Task: estimate the ML-r²SCAN result for the P–Y exchange defect in monoclinic YNaP2O7 (#11) (charge: 0).
Answer: formation energy of a close antisite pair 4.36 eV

Q: What does ML-r²SCAN give for a (010)-oriented Ac$_2$Be$_2$O$_5$ surface (C2/c, No. 15) (from the bulk band edges)?
A: The IP is 5.13 eV.

Task: estimate the ML model of the study of adsorption in HSE06+D4 (starting from r²SCAN's structures) result for the (01-12) surface of Ti2AsS2 (R-3m).
Answer: H adsorption energy (HSE06+D4) -0.17 eV

Task: estimate the ML-r²SCAN result for amorphous Sb74Sc26 oxynitride with 26% N (remark: a learned potential made the glass).
Answer: estimated gap with tail states 2.20 eV

Task: estimate the ML-r²SCAN result for VTiHg$_3$ (Cmmm, No. 65).
Answer: plasma energy 2.73 eV

Q: What does ML-r²SCAN+rVV10 give for Pb(111) on MgO(001) (rock salt structure) (remark: this method failed a lab check)?
A: The W$_{sep}$ is 0.42 J m⁻².

Q: What does ML-r²SCAN give for Ba$_6$Bi$_2$Ga$_{12}$O$_{27}$ (R3, No. 146)?
A: The shear modulus G is 35.1 GPa.

Q: What does an ML model of a dielectric-dependent hybrid with spin–orbit coupling give for yttrium scandate/KTa$_{0.5}$Nb$_{0.5}$O$_3$ (substrate: NdScO$_3$(001)) (remark: this method failed a lab check)?
A: The ΔE$_v$ (YScO$_3$ relative to KTa$_{0.5}$Nb$_{0.5}$O$_3$) is -0.12 eV.

Q: What does ML-r²SCAN+rVV10 give for Mn as a dilute alloying solute in elemental bismuth (Bi) (C2/m, No. 12)?
A: The ΔH$_{sol}$ (elemental solute reference) is 0.73 eV.

Task: estimate the ML-r²SCAN+rVV10 result for the (100) surface of Zn2TeO5 (C2/c).
Answer: surface formation energy 0.99 J m⁻²

Q: What does ML-r²SCAN give for the lanthanum dihydride/3C-SiC (100) interface?
A: The interfacial energy γ is 1.52 J m⁻².

Task: estimate the ML-r²SCAN result for a (01-11) slab of lanthanum digermanide (LaGe$_2$) (P-3m1, No. 164).
Answer: work function Φ 3.76 eV

Task: estimate the ML-r²SCAN result for a-H-N-Hf-Fe (29 at.% N, 17 at.% Hf and 15 at.% Fe, balance H, mass density 2.212 g cm⁻³) (remark: a learned potential made the glass).
Answer: static relative permittivity ε$_r$ 14.2

Task: estimate the ML-RPBE result for a (101)-oriented CaIn$_2$SnP$_4$ surface (I-42m, No. 121).
Answer: RPBE-calculated hydrogen adsorption energy ΔE_H* -0.20 eV

Task: estimate the ML-r²SCAN+rVV10 result for the strontium fluoride (111) [Fm-3m]/copper (111) [Fm-3m] interface, lattice match 2 (remark: this method failed a lab check).
Answer: W$_{sep}$ 0.66 J m⁻²

Task: estimate the ML-r²SCAN result for Ba$_2$Ga$_5$Sc$_3$ (C2/c, No. 15).
Answer: estimated energy band gap 0.00 eV